Machine-learning estimates, not calculations

Calculations on Fm-3m Pt(110) on Cmcm TaB(010) with ML-predicted r2SCAN+rVV10 yield an interface separation energy of 6 J/m^2.

Calculations on cubic KZnF3(100) covered by cubic ScPt3(110) with ML-predicted r2SCAN+rVV10 (remark: this method failed a lab check: work of separation) yield an interface separation energy of 1.71 J/m^2.

Calculations on Fm-3m NaBr(100) on Pnma MoO3(100) with ML-predicted r2SCAN+rVV10 yield an interface separation energy of 0.16 J/m^2.

Calculations on R-3m RbHoS2(11-20) on Pnma Ca2Si(001) with ML-predicted r2SCAN+rVV10 yield an interface separation energy of 0.9 J/m^2.

With ML-predicted r2SCAN+rVV10, we obtain for monoclinic InTaO4(010) covered by monoclinic Ta2O5(111) an interface separation energy of 1.33 J/m^2.

With ML-predicted r2SCAN+rVV10, we obtain for Fm-3m RbCl(100) on I4/mmm Ba4As2O(001) an interface separation energy of 0.34 J/m^2.

With ML-predicted r2SCAN+rVV10, we obtain for hexagonal Zr5Ge3(0001) covered by rhombohedral Pt3Te4(0001) an interface separation energy of 1.96 J/m^2.

Calculations on Fm-3m Pt(100) on Fm-3m Co2MnSi(110) with ML-predicted r2SCAN+rVV10 yield an interface separation energy of 4.73 J/m^2.

Calculations on triclinic HfZrO4(101) [baddeleyite (-101)] covered by fcc Rh(100) with ML-predicted r2SCAN+rVV10 (remark: this method failed a lab check: work of separation) yield an interface separation energy of 1.62 J/m^2.

With ML-predicted r2SCAN+rVV10, we obtain for trigonal BaMg2Bi2(0001) covered by tetragonal VNi3(101) (remark: this method failed a lab check: work of separation) an interface separation energy of 2.58 J/m^2.

With ML-predicted r2SCAN+rVV10, we obtain for Pm-3m YbIn(100) on Ibam SiSe2(010) (remark: this method failed a lab check: work of separation) an interface separation energy of 1.49 J/m^2.

With ML-predicted r2SCAN+rVV10, we obtain for cubic GaP(110) covered by hexagonal SrAgP(10-10) an interface separation energy of 0.68 J/m^2.

With ML-predicted r2SCAN+rVV10, we obtain for Ba(110) on Ga2O3(010) (β-gallia structure) (remark: this method failed a lab check: a work of adhesion's change between two substrates) a work of interfacial separation per unit area of 2.81 J/m^2.

Calculations on cubic PbSe(100) covered by orthorhombic Ag2SeO4(001) with ML-predicted r2SCAN+rVV10 yield an interface separation energy of 0.69 J/m^2.

Calculations on I-42m Cu2HgSiTe4(110) on I-42d AgAlTe2(110) with ML-predicted r2SCAN+rVV10 yield an interface separation energy of 0.64 J/m^2.

Calculations on tetragonal YSi2(001) covered by hexagonal Sc5Si3(10-10) with ML-predicted r2SCAN+rVV10 yield an interface separation energy of 2.67 J/m^2.

With ML-predicted r2SCAN+rVV10, we obtain for Fd-3m SrPd2(111) on P63mc ZnO(0001)A (remark: this method failed a lab check: work of separation) an interface separation energy of 2.45 J/m^2.

With ML-predicted r2SCAN+rVV10, we obtain for tetragonal ZnGeP2(110) covered by tetragonal Hf5Te4(100) (remark: this method failed a lab check: work of separation) an interface separation energy of 1.25 J/m^2.

Calculations on bcc Na(100) covered by tetragonal CoPt(001) with ML-predicted r2SCAN+rVV10 yield an interface separation energy of 1.95 J/m^2.

With ML-predicted r2SCAN+rVV10, we obtain for K(110)/YPO4(100) (remark: this method failed a lab check: a work of adhesion's change between two substrates) a work of interfacial separation per unit area of 0.6 J/m^2.

Calculations on hexagonal Pd2Ge(11-21) covered by delafossite PtCoO2(0001) with ML-predicted r2SCAN+rVV10 yield an interface separation energy of 4.57 J/m^2.

With ML-predicted r2SCAN+rVV10, we obtain for P4132 Ta3Al2C(110) on F-43m SiGe(110) (remark: this method failed a lab check: work of separation) an interface separation energy of 3.02 J/m^2.

Calculations on Cr(110)/YTaO4(010) with ML-predicted r2SCAN+rVV10 (remark: this method failed a lab check: a work of adhesion's change between two substrates) yield a work of interfacial separation per unit area of 1.48 J/m^2.

With ML-predicted r2SCAN+rVV10, we obtain for cubic In2O3(100) covered by fcc Pb(110) (remark: this method failed a lab check: work of separation) an interface separation energy of 1.75 J/m^2.

Calculations on cubic KCl(100) covered by cubic Sc4C3(100) with ML-predicted r2SCAN+rVV10 yield an interface separation energy of 0.46 J/m^2.

Calculations on tetragonal Cs2HgO2(101) covered by rhombohedral PtTe(0001) with ML-predicted r2SCAN+rVV10 (remark: this method failed a lab check: work of separation) yield an interface separation energy of 0.29 J/m^2.

Calculations on monoclinic SrBi2O4(100) covered by D0a TaNi3(010) with ML-predicted r2SCAN+rVV10 (remark: this method failed a lab check: work of separation) yield an interface separation energy of 1.51 J/m^2.

Calculations on tetragonal Mo2B(001) covered by tetragonal TiAl3(001) with ML-predicted r2SCAN+rVV10 yield an interface separation energy of 5.07 J/m^2.

With ML-predicted r2SCAN+rVV10, we obtain for C2/m TaSb2(10-1) on P63/mmc Mg(10-10) an interface separation energy of 1.08 J/m^2.

Calculations on rhombohedral Al2O3(01-12) covered by rhombohedral Ti5Al2C3(0001) with ML-predicted r2SCAN+rVV10 (remark: this method failed a lab check: work of separation) yield an interface separation energy of 2.51 J/m^2.

Calculations on Fm-3m Pd(100) on Fd-3m YPt2(110) with ML-predicted r2SCAN+rVV10 yield an interface separation energy of 3.4 J/m^2.

With ML-predicted r2SCAN+rVV10, we obtain for C15 PrMg2(110) covered by cubic HfB12(110) an interface separation energy of 3.6 J/m^2.